# Approximate values from a learned model for possibly hypothetical materials

When C on N's site in BaMg3TiN4 (Cm) is calculated with ML-HSE06 (remark: further charges may be stable), the transition level above valence band (0/-1) is 1.2 eV.

We ran ML-r²SCAN on tetragonal Au₄Gd₃Sr (#123) and found that its formation energy is -0.8 eV per atom.

When orthorhombic BaCu₂Se₂(101)/trigonal magnesium bromide (0001) is calculated with ML-r²SCAN+rVV10 with HSE06 band edges, the valence offset (film less substrate) is 3.9 eV.

We ran ML-r²SCAN on amorphous Ta78Te22 oxide (remark: a learned potential made the glass) and found that its static dielectric constant is 20.

When orthorhombic Bi₂CuTh₉Te₁₀ (#20) is calculated with ML-r²SCAN+rVV10, the shear modulus is 31 GPa.

We ran ML-r²SCAN on orthorhombic Pd₂Mg₅Sr (#71) and found that its plasma frequency is 5.5 eV.

We ran an ML model of the study of a defect (r²SCAN, against HSE06's band edges, with one trapped carrier's self-interaction removed) on Mg-site In in cubic magnesium selenide (#225) (remark: further charges may be stable) and found that its defect's formation energy in mid-gap, under the growth that favours it is 0.4 eV.

We ran ML-r²SCAN+rVV10 on potassium(110)/rock salt-structured sodium fluoride (001) (remark: this method failed a lab check) and found that its work of separation is 0.2 J/m².

When amorphous Ta66Al16Zr12Ca6 oxide is calculated with ML-r²SCAN+rVV10 (remark: a learned potential made the glass), the Young's modulus is 98 GPa.

When 1L platinum diselenide on a hafnium ditelluride electrode is calculated with ML-r²SCAN+rVV10 with HSE06 band edges (remark: this method failed a lab check), the electron barrier is 0.8 eV.

When a (11-20)-oriented trigonal Co₂YSi₃ surface (#164) is calculated with ML-r²SCAN, the surface energy is 1.6 J/m².

When a (11-20)-oriented rhombohedral RaK₃CsAsP surface (#160) is calculated with ML-r²SCAN, the surface energy is 0.3 J/m².

When a neutral O vacancy in SrTiO3 (C2/m) (O-rich) is calculated with ML-r²SCAN+U, the formation energy is 5.8 eV.

When the a-SiO₂/a-HfO₂ heterostructure with a ternary oxide interlayer of 75 cation% Nd and 25 cation% Bi is calculated with ML-r²SCAN (remark: a learned potential made the glass; this method failed a lab check; the HfO2 is largely crystalline), the threshold shift is -0.66 V.

When iridium(001)/berlinite-structured gallium phosphate (01−12) is calculated with ML-r²SCAN+rVV10 with HSE06 band edges, the electron barrier is 2.8 eV.

We ran ML-r²SCAN+rVV10 on a-Si₂₃.₁Mg₂₂.₂O₂₇.₄N₂₇.₄ (remark: a learned potential made the glass) and found that its formation energy is -2.0 eV/atom.

When Ta3Zn2In10 (P-3m1) is calculated with ML-r²SCAN, the bulk modulus is 83 GPa.

When 1L bismuth telluride on a molybdenum(111) electrode is calculated with ML-r²SCAN+rVV10, the unrelaxed work of separation is 2.9 J/m².

When ZnAl₂Se₄ (2L) is calculated with ML-r²SCAN+rVV10 (remark: this method failed a lab check), the work of separation is 0.32 J/m².

When the junction between In₀.₂₅Ga₀.₇₅As₀.₈₁₂₅P₀.₁₈₇₅ and In₀.₂₅Al₀.₇₅As₀.₅Sb₀.₅, pseudomorphic on GaAs₀.₅₆₂₅Sb₀.₄₃₇₅(001) is calculated with ML-HSE06 + SOC (remark: this method failed a lab check), the hole barrier from the first layer into the second is -0.2 eV.

When a neutral S vacancy defect in trigonal Al₂Ca₂Te₂S₃ (#164) (in the sulfur-rich limit) is calculated with ML-r²SCAN, the formation energy is 3.8 eV.

We ran ML-r²SCAN with HSE06 band edges on N on Se's site in Zn3GaAlSe6 (R3) (remark: further charges may be stable) and found that its transition level above valence band (0/-1) is 0.4 eV.

When a (10-12)-oriented trigonal Sn₂MnBa₃O₉ surface (#164) (from the bulk band edges) is calculated with ML-r²SCAN+U, the ionization potential is 6.2 eV.

We ran ML-r²SCAN on hexagonal PbHg (#194) and found that its shear modulus is 7 GPa.